tetragonal SrBaZn2Rh4 (space group I4mm) by ML-r2SCAN+rVV10 => Poisson ratio 0.333
orthorhombic Ca2AsN3 (space group Cmcm) by ML-r²SCAN => distance to the next valence band 0.045 eV
orthorhombic LiNH2SO3 (space group Pca21), Ni dopant on a Li site, under the most favorable growth conditions for the defect by ML-r2SCAN with HSE06 band edges (remark: further charges may be stable) => formation energy with Fermi level at valence band top (charge 0) 2.23 eV
rhombohedral RaPtF6 (space group R-3m) by ML-r²SCAN => estimated least direct gap 3.12 eV